YLaSb2 (R-3m, No. 166) | ML-r2SCAN+rVV10 | shear modulus 36 GPa